Estimates for ideal, clean interfaces

film of monoclinic CuAl(11-2) on cubic FeCo(110)
functional: estimated r2SCAN+rVV10
separation work: 3.4 J/m²

film of orthorhombic OsSb₂(110) on tetragonal BaHCl(001)
functional: estimated r2SCAN+rVV10
separation work: 0.3 J/m²

film of tetragonal PdHg(101) on rhombohedral PtCoO₂(0001)
functional: estimated r2SCAN+rVV10
separation work: 3.9 J/m²

film of hexagonal TaB₂(10-11) on cubic HfMo₂(110)
functional: estimated r2SCAN+rVV10
separation work: 4.4 J/m²

I-42d CuPN2(110) on Cmce FeSi2(110)
functional: estimated r2SCAN+rVV10
separation work: 2.5 J/m²

film of monoclinic TiO(20-1) on cubic ZrRu(100)
functional: estimated r2SCAN+rVV10
separation work: 3.5 J/m²

film of cubic Cu(100) on cubic Mg₂Sn(111)
functional: estimated r2SCAN+rVV10
remark: this method failed a lab check: work of separation
separation work: 1.6 J/m²

R-3c TeO3(10-11) on P63/mmc MgMoN2(0001)
functional: estimated r2SCAN+rVV10
separation work: 4.4 J/m²

Al(001) on cubic perovskite-structured SrMoO₃(110)
functional: estimated r2SCAN+rVV10
remark: this method has passed no lab check, and failed one on pairs that react
ideal work of separation (W_sep): 2 J/m²

Pm-3n Nb3Sn(110) on Pm-3m Na3OCl(110)
functional: estimated r2SCAN+rVV10
remark: this method failed a lab check: work of separation
separation work: 1.6 J/m²

film of W(110) [Im-3m] on monoclinic Ba₃As₁₄(011)
functional: estimated r2SCAN+rVV10
remark: this method failed a lab check: work of separation
separation work: 1.9 J/m²

film of hexagonal ScB₂(11-20) on tetragonal Ag₂ZnSnS₄(001)
functional: estimated r2SCAN+rVV10
remark: this method failed a lab check: work of separation
separation work: 1.7 J/m²

P63/mmc Hf(10-10) on Fm-3m Ir(111)
functional: estimated r2SCAN+rVV10
separation work: 5.7 J/m²

film of cubic NdCd(111) on tetragonal MnIr(112)
functional: estimated r2SCAN+rVV10
separation work: 3.3 J/m²

film of cubic Xe(111) on rhombohedral RbLaSe₂(0001)
functional: estimated r2SCAN+rVV10
separation work: 0.1 J/m²

film of cubic Ca(110) on rhombohedral RbLaSe₂(10-14)
functional: estimated r2SCAN+rVV10
remark: this method failed a lab check: work of separation
separation work: 0.6 J/m²

Sn(100) on S-terminated 211 MAX-structured Ti₂SC(0001)
functional: estimated r2SCAN+rVV10
remark: this method has passed no lab check, and failed one on pairs that react
ideal work of separation (W_sep): 1.1 J/m²

film of orthorhombic CoB(210) on tetragonal NbPd₃(001)
functional: estimated r2SCAN+rVV10
separation work: 4.8 J/m²

film of hexagonal LiO(11-20) on orthorhombic LaCrO₃(100)
functional: estimated r2SCAN+rVV10
separation work: 2.1 J/m²

film of hexagonal Ti₃SiC₂(0001) on cubic ZnSe(111)A
functional: estimated r2SCAN+rVV10
remark: this method failed a lab check: work of separation
separation work: 2.7 J/m²

film of trigonal Te(10-10) on cubic HfO₂(111)
functional: estimated r2SCAN+rVV10
separation work: 0.3 J/m²

film of TiSi₂(111) [Fddd] on rhombohedral NaInS₂(10-11)
functional: estimated r2SCAN+rVV10
remark: this method failed a lab check: work of separation
separation work: 0.6 J/m²

Pnma PdSi(011) on Pmc21 InGaN2(010) [wurtzite (10-10)]
functional: estimated r2SCAN+rVV10
remark: this method failed a lab check: work of separation
separation work: 3.3 J/m²

Pm-3m SrHg(110) on P6422 TaSi2(10-10)
functional: estimated r2SCAN+rVV10
separation work: 2 J/m²

Fd-3m ScNi2(111) on Pnma Sb2Se3(100)
functional: estimated r2SCAN+rVV10
remark: this method failed a lab check: work of separation
separation work: 2.8 J/m²

film of cubic Co₂MnSn(111) on cubic TiRu(111)
functional: estimated r2SCAN+rVV10
separation work: 5.4 J/m²

film of hexagonal Hf₅Ge₃(10-10) on hexagonal Zn(10-10)
functional: estimated r2SCAN+rVV10
separation work: 3.1 J/m²

film of hexagonal Cd(10-10) on W(100) [Im-3m]
functional: estimated r2SCAN+rVV10
separation work: 3 J/m²